# Machine-learning estimates (not simulated directly)

HfIr₃ on CdZnTe₂(001) was studied in ML-r2SCAN with HSE06 band edges (remark: this method failed a lab check), where its electron barrier equals 0.86 eV.
Within ML-DFT-r2SCAN, BaMg11Al [C2/m] is found to have a predicted band gap of 0.00 eV.
RbAmPd6Se5S3 [R-3m] was studied in ML-DFT-r2SCAN, where its phonon-limited resistivity at 300 K equals 109 μΩ cm.
A neutral missing nitrogen atom (v_N) in Ta₃TiNb₄N₈ [P3̄m1] (N-rich conditions) was studied in ML-DFT-r2SCAN, where its formation energy equals 1.21 eV.
Within ML-DFT-r2SCAN, Mg4GaSn4 [Cm] is found to have a plasma frequency of 5.49 eV.
Within ML-r2SCAN and r2SCAN+rVV10, Be₂ZnB₁₁H₆N₈ [C2/c] is found to have an electronic permittivity of 3.61.
Within ML-DFT-r2SCAN, Ni₂Pt₄Cu₃As [P4̄m2] is found to have a formation energy of -0.15 eV/atom.
Within ML-DFT-r2SCAN, Fe₆Co₃Si₂ [P4/mmm] is found to have a mean linear thermal expansion at 300 K of 10.5 ppm/K.